# A fitted model's guesses for possibly hypothetical materials (not simulated directly)

- amorphous SiO₂/HfO₂ with a mixed-oxide dipole layer (75% Sm, 25% Be): ML-DFT-r2SCAN (remark: a learned potential made the glass; this method failed a lab check; the HfO2 is largely crystalline) threshold-voltage change (ΔVTH) -0.399 V
- amorphous SiO₂/HfO₂ with a mixed-oxide dipole layer (75% Ba, 25% Ta): ML-DFT-r2SCAN (remark: a learned potential made the glass; this method failed a lab check; the HfO2 is largely crystalline) threshold-voltage change (ΔVTH) -1.123 V
- amorphous SiO₂/HfO₂ with a mixed-oxide dipole layer (75% Sr, 25% Sm): ML-DFT-r2SCAN (remark: a learned potential made the glass; this method failed a lab check; the HfO2 is largely crystalline) threshold-voltage change (ΔVTH) -1.026 V
- amorphous SiO2/HfO2 with an oxide layer of 75% Cs and 25% Gd: ML-DFT-r2SCAN (remark: a learned potential made the glass; this method failed a lab check; the HfO2 is largely crystalline) threshold-voltage change (ΔVTH) -1.772 V
- amorphous SiO₂/HfO₂ with a mixed-oxide dipole layer (75% Mo, 25% Zr): ML-DFT-r2SCAN (remark: a learned potential made the glass; this method failed a lab check; the HfO2 is largely crystalline) threshold-voltage change (ΔVTH) -0.212 V
- amorphous SiO₂/HfO₂ interface with 3.6×10¹⁴ cations per cm² (50% Ba, 50% Ho) added as an oxide layer: ML-DFT-r2SCAN (remark: a learned potential made the glass; this method failed a lab check; the HfO2 is largely crystalline) threshold-voltage change (ΔVTH) -0.921 V
- amorphous SiO₂/HfO₂ with a mixed-oxide dipole layer (75% Cs, 25% Tc): ML-DFT-r2SCAN (remark: a learned potential made the glass; this method failed a lab check; the HfO2 is largely crystalline) threshold-voltage change (ΔVTH) -1.576 V
- amorphous SiO₂/HfO₂ with a mixed-oxide dipole layer (50% Be, 50% Li): ML-DFT-r2SCAN (remark: a learned potential made the glass; this method failed a lab check; the HfO2 is largely crystalline) threshold-voltage change (ΔVTH) -0.450 V
- amorphous SiO₂/HfO₂ with a mixed-oxide dipole layer (75% Li, 25% Bi): ML-DFT-r2SCAN (remark: a learned potential made the glass; this method failed a lab check; the HfO2 is largely crystalline) threshold-voltage change (ΔVTH) -1.014 V
- amorphous SiO₂/HfO₂ with a mixed-oxide dipole layer (75% B, 25% Ti): ML-DFT-r2SCAN (remark: a learned potential made the glass; this method failed a lab check; the HfO2 is largely crystalline) threshold-voltage change (ΔVTH) -0.097 V
- amorphous SiO2/HfO2 with an oxide layer of 50% Ba and 50% In, at 3.6×10¹⁴ cations/cm²: ML-DFT-r2SCAN (remark: a learned potential made the glass; this method failed a lab check; the HfO2 is largely crystalline) threshold-voltage change (ΔVTH) -0.909 V
- amorphous SiO2/HfO2 with an oxide layer of 75% Ac and 25% Al: ML-DFT-r2SCAN (remark: a learned potential made the glass; this method failed a lab check; the HfO2 is largely crystalline) threshold-voltage change (ΔVTH) -0.480 V